These calculated values have been blurred a little, so none is exact

HfO2 in P21/c, Si atom at an interstitial site, q = +4, monoclinic
functional: approximate r2SCAN
migration barrier (within the (1 0 0) plane): 2.42 eV